In₂SnO₅ [Cmcm, no. 63], Cl_O center by ML-hybrid DFT (HSE06) (remark: further charges may be stable) => (+1/0) thermodynamic transition level above the valence band edge 2.89 eV
ScAuSn [F4̄3m, no. 216], Tl_Au center by ML-r2SCAN with HSE06 band edges (remark: further charges may be stable) => (+1/0) thermodynamic transition level above the valence band edge 0.02 eV
IrPS [Pca21], S vacancy by ML-DD-RSH-CAM (remark: further charges may be stable) => (+1/0) thermodynamic transition level above the valence band edge 0.83 eV
sodium orthotantalate [I4̄3m, no. 217], Naᵢ center by ML-DD-RSH-CAM (remark: further charges may be stable) => (+1/0) thermodynamic transition level above the valence band edge 7.04 eV
SrSnF₆ [R3̄, no. 148], V_F center by ML-DD-RSH-CAM (remark: further charges may be stable) => (+1/0) thermodynamic transition level above the valence band edge 8.77 eV
Rb₄TeO₅ [I4/m, no. 87], Rbᵢ center by ML-r2SCAN with HSE06 band edges (remark: further charges may be stable) => (+1/0) thermodynamic transition level above the valence band edge 2.97 eV
Sr4SbAsO [I4mm], Mo on As's site by ML-hybrid DFT (HSE06) (remark: further charges may be stable) => (+1/0) thermodynamic transition level above the valence band edge 0.53 eV
Ag2BeSnSe4 [I-4], Se vacancy by ML-DD-RSH-CAM (remark: further charges may be stable) => (+1/0) thermodynamic transition level above the valence band edge 0.41 eV